A fitted model's guesses for materials that may not exist (not simulated directly):

compound; method; remark; electron barrier height [eV]
Ti3Pt on BeTe(110); ML-r2SCAN with HSE06 band edges; this method failed a lab check; 1.47
α-Ga2O3 (0001)/AuPb2 interface; ML-r2SCAN with HSE06 band edges; this method failed a lab check; 1.50
6H-SiC (000-1)/HfSi2 interface; ML-r2SCAN with HSE06 band edges; this method failed a lab check; 1.45
Si (110)/NiGa interface; ML-r2SCAN with HSE06 band edges; this method failed a lab check; 0.53